Estimates for ideal, clean interfaces

Ti2N (111) covered by Pt (111); ML-estimated r²SCAN+rVV10 (remark: this method has passed no lab check, and failed one on pairs that react); work of separation: 4.35 J/m2
TaC (100)/CaMoO4 (001) stack; ML-estimated r²SCAN+rVV10 (remark: this method failed a lab check: work of separation); work of separation: 1.41 J/m2
Ta2N (11-2-1)/Ta (110) stack; ML-estimated r²SCAN+rVV10; work of separation: 4.59 J/m2
TaSb2 (001)/NiGe (011) stack; ML-estimated r²SCAN+rVV10; work of separation: 2.66 J/m2
Rh2P (111)/Tc (10-10) stack; ML-estimated r²SCAN+rVV10; work of separation: 3.5 J/m2
Gd2BiO2 (001)/YPt2 (110) stack; ML-estimated r²SCAN+rVV10; work of separation: 2.89 J/m2
Pm-3m PrCd(100) on P4/nmm WO3(001); ML-estimated r²SCAN+rVV10 (remark: this method failed a lab check: work of separation); work of separation: 3.83 J/m2
Ti3InN (110)/PbS (110) stack; ML-estimated r²SCAN+rVV10 (remark: this method failed a lab check: work of separation); work of separation: 2.9 J/m2
Ti2AlN (0001)/Ti3InN (100) stack; ML-estimated r²SCAN+rVV10; work of separation: 3.96 J/m2
SiC2N4 (100)/MnF2 (110) stack; ML-estimated r²SCAN+rVV10; work of separation: 1.19 J/m2
WC (10-10)/Ru (10-11) stack; ML-estimated r²SCAN+rVV10; work of separation: 5.44 J/m2
Fm-3m Mg2Ge(110) on P4/nmm AcOBr(001); ML-estimated r²SCAN+rVV10; work of separation: 0.29 J/m2
Y3TaO7 (010)/K2Se3 (010) stack; ML-estimated r²SCAN+rVV10; work of separation: 0.97 J/m2
Pnma BeAl2O4(010) on F-43m LuNiSb(110); ML-estimated r²SCAN+rVV10; work of separation: 1.1 J/m2
Pm-3m TmIn3(100) on P4/mmm MnIr(112); ML-estimated r²SCAN+rVV10; work of separation: 3.16 J/m2
HfSi2 (021)/TaN (10-11) [P-62m] stack; ML-estimated r²SCAN+rVV10; work of separation: 2.74 J/m2